Approximate values from a learned model for possibly hypothetical materials (not simulated directly):

Q: What does ML-DFT (r2SCAN) give for Ba$_{2}$PdOsO$_{6}$ (100) [Fm-3m]?
A: The WF is 2.75 eV.

Task: estimate the ML-DFT (r2SCAN) result for V$_{3}$CoSi$_{9}$ [Cmcm].
Answer: enthalpy of formation -0.31 eV per atom

Task: estimate the ML-hybrid DFT (HSE06) result for a-SiO$_{2}$–SrO (87 mol% SiO$_{2}$, 13 mol% SrO) (remark: a learned potential made the glass).
Answer: estimated band gap (tail states included) 5.52 eV

Q: What does ML-DFT (r2SCAN) give for a-Al$_{2}$O$_{3}$–Ta$_{2}$O$_{5}$–SiO$_{2}$ (54.9 mol% Al$_{2}$O$_{3}$, 22.1 mol% Ta$_{2}$O$_{5}$, 23 mol% SiO$_{2}$) (remark: a learned potential made the glass)?
A: The per-atom formation energy is -3.04 eV per atom.

Task: estimate the ML-r²SCAN+rVV10 with HSE06 band edges result for the Ag (110)/Bi$_{2}$Te$_{3}$ monolayer junction (remark: this method failed a lab check).
Answer: Schottky barrier height for electrons -0.84 eV

Q: What does ML-r²SCAN+rVV10 give for ZnGaTeSCl [I4mm]?
A: The B$_{0}$ is 28.7 GPa.

Q: What does ML-r²SCAN+rVV10 give for the (Se_Hg + Hg_Se) defect complex in HgSe [P6$_{3}$mc] (charge: 0)?
A: The swap energy ΔE$_{swap}$ for two nearby atoms is 2.82 eV.

Task: estimate the ML-r²SCAN with HSE06 band edges result for the N$_{\mathrm{O}}$ defect in Ca$_{2}$ZnO$_{3}$ [Pnma] (remark: further charges may be stable).
Answer: E(0/-1) - E$_{VBM}$ 2.15 eV

Q: What does ML-DFT (r2SCAN) give for amorphous Si80Mg10La10 oxide (remark: a learned potential made the glass)?
A: The estimated band gap (tail states included) is 4.42 eV.

Task: estimate the ML-DFT (r2SCAN) result for Mn$_{3}$Pt$_{5}$ [Cmmm].
Answer: ρ(300 K) 13.0 micro-ohm cm

Q: What does ML-r²SCAN+rVV10 with HSE06 band edges give for pyrochlore La$_{2}$Zr$_{2}$O$_{7}$ (110)/orthorhombic PbZrO$_{3}$ (100), fit 3?
A: The valence band offset ΔE$_{v}$ (positive if lower in the substrate) is -1.51 eV.

Task: estimate the ML-DFT (r2SCAN) result for Ag$_{4}$Zn$_{5}$ [I4/mmm].
Answer: B$_{0}$ 105 GPa

Q: What does ML-DFT (r2SCAN) give for largely disordered NiSr/a-HfSiO$_{4}$, interfacial oxygen 2 nm⁻² (remark: a learned potential made the glass; this method failed a lab check)?
A: The effective work function (EWF) is 3.65 eV.

Task: estimate the ML-HSE06+SOC result for the ZnCdSe (18.75% Zn)/Zn$_{0.6875}$Cd$_{0.3125}$Se$_{0.8125}$Te$_{0.1875}$ interface on InP(001) (remark: this method failed a lab check).
Answer: conduction band offset ΔE$_{c}$ (positive if lower in the first layer) 0.43 eV

Q: What does ML-r²SCAN with HSE06's shift give for amorphous Si39Al39La22 oxide (remark: a learned potential made the glass; this method failed a lab check)?
A: The estimated optical band gap E$_{g}$ from the Tauc plot is 6.50 eV.

Task: estimate the ML-r²SCAN+rVV10 result for hexagonal Cr$_{2}$AlC (0001)/rhombohedral PdCoO$_{2}$ (01-12) (remark: this method failed a lab check).
Answer: work per unit area to separate the interface into two free surfaces 3.92 J/m2

Q: What does ML-r²SCAN+rVV10 give for Ca$_{2}$SiSe$_{4}$ (110) [Ama2]?
A: The VBM depth below vacuum is 6.21 eV.

Task: estimate the ML-r²SCAN with HSE06 band edges result for a TiAl/SiGe (001) stack (remark: this method failed a lab check).
Answer: Schottky barrier height for electrons 0.48 eV

Q: What does an ML model of a dielectric-dependent hybrid+SOC give for the K$_{0.5}$Na$_{0.5}$TaO$_{3}$/SrHfO$_{3}$ interface on PbZrO$_{3}$(001) (remark: this method failed a lab check)?
A: The valence band offset ΔE$_{v}$ (positive if lower in the second layer) is 0.55 eV.

Task: estimate the ML-DFT (r2SCAN) result for the (Ag_Sn + Sn_Ag) defect complex in Ag$_{6}$AuSn$_{2}$ [C2/c] (charge: 0).
Answer: swap energy ΔE$_{swap}$ for two nearby atoms 0.02 eV

Q: What does ML-r²SCAN+rVV10 with HSE06 band edges give for the CoSi$_{2}$ (111)/SnSe monolayer junction (remark: this method failed a lab check)?
A: The Schottky barrier height for electrons is 1.02 eV.

Task: estimate the ML model of the study of adsorption in HSE06 (starting from r²SCAN's structures) result for C$_{18}$H$_{30}$Br$_{2}$N$_{6}$O$_{8}$ (010) [P-1].
Answer: HSE06 adsorption energy of OH 1.82 eV

Q: What does ML-r²SCAN+U give for MgNiSiO$_{4}$ (11-26) [R3m] (from the bulk band edges)?
A: The VBM depth below vacuum is 6.38 eV.

Task: estimate the ML-hybrid DFT (HSE06) result for Sr$_{2}$Mn(OLi)$_{6}$ [P2$_{1}$/c].
Answer: high-frequency dielectric constant 3.25